Surrogate-model predictions

Task: estimate the ML-predicted HSE06 result for In substituting for Al directly beside Cu occupying one Al site in θ-Al2O3.
Answer: binding energy (positive if they attract) (Fermi level at the conduction band's bottom) 0.09 eV